Machine-learning estimates for known or invented materials (not first-principles results):

formula & symmetry & functional & remark & result \\
\hline
Ga$_{3}$Y$_{3}$Li & Cmcm, orthorhombic & ML-r2SCAN & - & G 41 GPa \\
ZnCu$_{2}$SiSe$_{4}$ & P2$_{1}$/c, monoclinic & ML-r2SCAN & without LO-TO splitting & highest-frequency Γ mode without LO–TO splitting 422 1/cm \\